# A fitted model's guesses for known or invented materials

According to ML-r²SCAN+U, tetragonal Ba2MnO4 (I4/mmm) has an estimated slope of E_g versus the natural logarithm of volume of -3.0 eV.